Q: What does ML-r2SCAN+rVV10 with HSE06 band edges give for a hexagonal NiSb(10-10) contact to cubic BaSe(100) (remark: this method failed a lab check)?
A: The n-SBH is 1.47 eV.

Q: What does ML-r2SCAN+rVV10 with HSE06 band edges give for Pm-3n W(111) on R-3m SrNiF6(11-20) (remark: this method failed a lab check)?
A: The n-SBH is 0.43 eV.

Task: estimate the ML-r2SCAN+rVV10 with HSE06 band edges result for Pm-3m TiRu(110) on R-3m LaCuO2(11-20), fit 3 (remark: this method failed a lab check).
Answer: n-SBH 1.08 eV

Q: What does ML-r2SCAN+rVV10 with HSE06 band edges give for Fm-3m NiSi2(111) on Pnma Ca2GeO4(010) (remark: this method failed a lab check)?
A: The n-SBH is 1.06 eV.

Q: What does ML-r2SCAN+rVV10 with HSE06 band edges give for a cubic Na(110) contact to tetragonal MgF2(100) (remark: this method failed a lab check)?
A: The n-SBH is 1.43 eV.

Task: estimate the ML-r2SCAN+rVV10 with HSE06 band edges result for a cubic ScAl3(111) contact to cubic CsAu(110) (remark: this method failed a lab check).
Answer: n-SBH -0.06 eV

Q: What does ML-r2SCAN+rVV10 with HSE06 band edges give for P63/mmc RhTe(10-10) on P42/mnm MgF2(100) (remark: this method failed a lab check)?
A: The n-SBH is 3.36 eV.

Task: estimate the ML-r2SCAN+rVV10 with HSE06 band edges result for a cubic NiSi2(110) contact to tetragonal ThOS(001) (remark: this method failed a lab check).
Answer: n-SBH -0.21 eV

Task: estimate the ML-r2SCAN+rVV10 with HSE06 band edges result for a cubic CoS2(100) contact to hexagonal GaN(11-20) (remark: this method failed a lab check).
Answer: n-SBH 1.37 eV

Task: estimate the ML-r2SCAN+rVV10 with HSE06 band edges result for Pm-3m ScPt(110) on Pca21 ZrO2(110) (remark: this method failed a lab check).
Answer: n-SBH 1.26 eV

Q: What does ML-r2SCAN+rVV10 with HSE06 band edges give for Pm-3m FeCo(110) on Ibam Ba2ZnAs2(010) (remark: this method failed a lab check)?
A: The n-SBH is 0.17 eV.

Q: What does ML-r2SCAN+rVV10 with HSE06 band edges give for a cubic Ag(100) contact to monoclinic Ga2O3(100), lattice match 2 (remark: this method failed a lab check)?
A: The n-SBH is 0.16 eV.

Task: estimate the ML-r2SCAN+rVV10 with HSE06 band edges result for a cubic ThSe(100) contact to cubic SrSe(100) (remark: this method failed a lab check).
Answer: n-SBH 0.21 eV

Q: What does ML-r2SCAN+rVV10 with HSE06 band edges give for a tetragonal CoPt(001) contact to monoclinic As2Te3(201) (remark: this method failed a lab check)?
A: The n-SBH is 0.22 eV.

Q: What does ML-r2SCAN+rVV10 with HSE06 band edges give for a tetragonal Ta5Si3(211) contact to monoclinic ScTaO4(110) (remark: this method failed a lab check)?
A: The n-SBH is 1.40 eV.

Q: What does ML-r2SCAN+rVV10 with HSE06 band edges give for a trigonal TiTe2(0001) contact to rhombohedral RbYS2(10-14) (remark: this method failed a lab check)?
A: The n-SBH is 2.56 eV.

Q: What does ML-r2SCAN+rVV10 with HSE06 band edges give for P63/mmc Ti2AlC(0001) on Pm-3m SrTiO3(100) (remark: this method failed a lab check)?
A: The n-SBH is 0.09 eV.

Q: What does ML-r2SCAN+rVV10 with HSE06 band edges give for Im-3m Mo(100) on Fm-3m RbBr(100) (remark: this method failed a lab check)?
A: The n-SBH is 0.72 eV.

Task: estimate the ML-r2SCAN+rVV10 with HSE06 band edges result for a tetragonal WSi2(101) contact to cubic Cu3VS4(100), lattice match 2 (remark: this method failed a lab check).
Answer: n-SBH 0.85 eV

Task: estimate the ML-r2SCAN+rVV10 with HSE06 band edges result for a tetragonal In(110) contact to cubic PbTiO3(100) (remark: this method failed a lab check).
Answer: n-SBH 0.27 eV

Task: estimate the ML-r2SCAN+rVV10 with HSE06 band edges result for a cubic Cu(100) contact to tetragonal Zr3GeO8(001) (remark: this method failed a lab check).
Answer: n-SBH 1.31 eV

Q: What does ML-r2SCAN+rVV10 with HSE06 band edges give for a cubic ScPt3(111) contact to hexagonal AlN(10-10) (remark: this method failed a lab check)?
A: The n-SBH is 3.21 eV.

Q: What does ML-r2SCAN+rVV10 with HSE06 band edges give for Fm-3m Al(100) on I4/mmm K2MgH4(001), fit 2 (remark: this method failed a lab check)?
A: The n-SBH is 3.73 eV.

Q: What does ML-r2SCAN+rVV10 with HSE06 band edges give for a monoclinic CoGe(001) contact to orthorhombic BaSiN2(010) (remark: this method failed a lab check)?
A: The n-SBH is 2.82 eV.